Estimates for ideal, clean interfaces

ML-estimated r²SCAN+rVV10 gives an Ir2Si (001) (Pnma)/Ag (111) (Fm-3m) junction an interface separation energy of 2.52 J/m².
ML-estimated r²SCAN+rVV10 gives a Rh (110) (Fm-3m)/FeAl6 (100) (Cmcm) junction an interface separation energy of 5.17 J/m².
ML-estimated r²SCAN+rVV10 predicts that P6/mmm NbAu2(10-11) on P213 OsSi(100) (remark: this method failed a lab check: work of separation) has an interface separation energy of 4.02 J/m².
ML-estimated r²SCAN+rVV10 gives Im-3m Ta(111) on Pa-3 PdSb2(111) an interface separation energy of 4.36 J/m².
ML-estimated r²SCAN+rVV10 gives P6/mmm La10Si8O3(10-10) on Pm-3m Sc3InN(100) an interface separation energy of 2.37 J/m².
ML-estimated r²SCAN+rVV10 gives an AlAs (110) (F-43m)/CdZnTe2 (100) (P-4m2) [zincblende (110)] junction an interface separation energy of 0.41 J/m².
ML-estimated r²SCAN+rVV10 predicts that a La2GeI2 (0001) (R-3m)/GaP (110) (F-43m) junction has an interface separation energy of 0.2 J/m².
ML-estimated r²SCAN+rVV10 gives a ZnSiAs2 (110) (I-42d)/Ca3WO6 (010) (P21/c) junction an interface separation energy of 1.38 J/m².
ML-estimated r²SCAN+rVV10 gives a PtSi (011) (Pnma)/Y4C5 (110) (Pbam) junction an interface separation energy of 2.26 J/m².
ML-estimated r²SCAN+rVV10 gives Pbcn FeAl3Si2(001) on P4/nmm LaCuOSe(100) (remark: this method failed a lab check: work of separation) an interface separation energy of 1.79 J/m².
ML-estimated r²SCAN+rVV10 predicts that a Pd3Te2 (010) (Cmcm)/NbSe2 (0001) (P63/mmc) junction has an interface separation energy of 0.87 J/m².
ML-estimated r²SCAN+rVV10 gives a HfB2 (0001) (P6/mmm)/VNi3 (112) (I4/mmm) junction an interface separation energy of 5.33 J/m².
ML-estimated r²SCAN+rVV10 gives a LaBi (100) (Fm-3m)/ErMg (100) (Pm-3m) junction an interface separation energy of 1.51 J/m².
ML-estimated r²SCAN+rVV10 predicts that F-43m TiNiSn(100) on Fm-3m NaBr(100) has an interface separation energy of 0.8 J/m².
ML-estimated r²SCAN+rVV10 predicts that the HfO2 (111) (baddeleyite structure)/La (111) interface (remark: this method failed a lab check: a work of adhesion's change between two substrates) has a work of interfacial separation per unit area of 1.67 J/m².
ML-estimated r²SCAN+rVV10 predicts that a NiAs (10-11) (P63/mmc)/Cr3C2 (100) (Pnma) junction has an interface separation energy of 3.43 J/m².